Estimates, from a fitted model

material=rhombohedral Rb$_{1.85}$K$_{0.15}$BaSe$_2$O$_8$ (R$\bar{3}$m, no. 166), property=ML-estimated bandgap, value=4.29 eV